# Learned estimates of DFT results (not simulated directly)

ML-r2SCAN with HSE06's shift run on glassy bismuth yttrium zirconium oxynitride (Bi₀.₇₅Y₀.₁₃Zr₀.₁₂O₀.₆₆₉N₀.₅₉₄) (remark: a learned potential made the glass; this method failed a lab check) finished: predicted Tauc gap energy E_T = 2.21 eV
ML-r2SCAN with HSE06's shift run on glassy Te₀.₇₇P₀.₁₈As₀.₀₅ (remark: a learned potential made the glass; this method failed a lab check) finished: predicted Tauc gap energy E_T = 0.54 eV
ML-r2SCAN with HSE06's shift run on glassy titanium lutetium oxynitride (Ti₀.₆₁Lu₀.₃₉O₀.₇₂₂N₀.₇₂₂) (remark: a learned potential made the glass; this method failed a lab check) finished: predicted Tauc gap energy E_T = 3.06 eV
ML-r2SCAN with HSE06's shift run on glassy Sb₀.₄₆S₀.₂₄As₀.₁₉Te₀.₁₁ (remark: a learned potential made the glass; this method failed a lab check) finished: predicted Tauc gap energy E_T = 0.55 eV
ML-r2SCAN with HSE06's shift run on glassy Ge₀.₇₇Te₀.₂₃ (remark: a learned potential made the glass; this method failed a lab check) finished: predicted Tauc gap energy E_T = 0.34 eV
ML-r2SCAN with HSE06's shift run on amorphous Ga80Si20 oxide (remark: a learned potential made the glass; this method failed a lab check) finished: predicted Tauc gap energy E_T = 3.78 eV
ML-r2SCAN with HSE06's shift run on glassy In₀.₄Ga₀.₂₉Zn₀.₁₉W₀.₁₂O₁.₅₈ (remark: a learned potential made the glass; this method failed a lab check) finished: predicted Tauc gap energy E_T = 3.18 eV
ML-r2SCAN with HSE06's shift run on glassy Zr₀.₆₇Ge₀.₂₂Hf₀.₁₁Ox (remark: a learned potential made the glass; this method failed a lab check) finished: predicted Tauc gap energy E_T = 5.17 eV